Machine-learning estimates for known or invented materials

Q: What does ML-r2SCAN+rVV10 give for a dilute Bi solute in In (R-3m)?
A: The heat of solution from its element is 0.4 eV.